| Compound | Method | Remark | VBM of GaAs relative to AlN [eV] |
|---|---|---|---|
| GaAs/AlN, strained to InP (001) | ML-HSE06 + spin-orbit coupling | this method failed a lab check | 1.61 |